None of the values below was calculated or measured; each is a machine-learned estimate of what the named method would yield. Some random noise has been added.

Going by estimated r2SCAN, the work of separation for the Rh(111)-on-LaAlO3(10-14) (rhombohedral perovskite type) interface carrying carbon at an areal density of 4.1 nm^-2 (remark: not checked against measurements) should be about 0.96 J/m^2.
Property: impurity-modified work of separation; system: an interface holding 2.2e14 atoms/cm² of boron between Ru(0001) and YVO4(100) (zircon type) (remark: not checked against measurements); estimated r2SCAN value: 0.6 J/m^2.
Note that the estimated HSE06 binding energy (positive if they attract) (between neutral defects) for a substitutional Zn atom paired with an Ag interstitial defect in diamond-cubic germanium is 1.4 eV.
Checked the estimated HSE06 neutral-interstitial binding energy for a vacant site bordered by three B in substitutional positions in diamond cubic Si (#227) after capturing the Au_i defect and got about 4.86 eV.
Estimated HSE06 puts the binding energy E_b for neutral defects (> 0 is attractive) for a Br–Sb defect pair (BrGe–SbGe) in diamond-cubic germanium (Fd-3m) at 1.1 eV.
Question: For a complex of one vacancy and three As on adjoining lattice sites in diamond-cubic Ge (Fd-3m) after capturing an interstitial platinum atom, what is the sequential binding energy (energy with which the preformed neutral cluster holds one further neutral interstitial) in estimated HSE06? Answer: about 3.0 eV.
Using estimated HSE06, we find that the binding energy (positive if bound) for neutral defects for a defect pair of substitutional Sc and a Cu interstitial defect in elemental silicon-I is 2.7 eV.
For the relaxed adhesion energy (work per area to split the interface, minimized over which surface keeps the impurity) for Nb(110)/Mo2C(111) (ζ-Fe2N type) with boron at a dose of 1.0e15 cm^-2 between film and substrate (remark: not checked against measurements), the estimated r2SCAN value is 4.17 J/m^2.
Going by estimated r2SCAN, the relaxed film-substrate work of separation for Li2O(111) (antifluorite type) covered first with 6.8 oxygen atoms per square nanometre and then with Sn(100) (remark: not checked against measurements) should be 0.5 J/m^2.
Estimated r2SCAN work of separation (relaxed, with the impurity staying on whichever surface gives the lower energy) for B-terminated W2B(001) (CuAl2 type) covered first with chromium at 7.6 atoms per nm² and then with Au(111) (remark: not checked against measurements): 2.6 J/m^2.
The estimated r2SCAN prediction for the segregation energy per atom (most stable interface position minus a position inside the semiconductor) of one beryllium atom in place of a host Ge atom at the interface of V3Si on Ge(001) (remark: an idealized interface) is -0.94 eV.
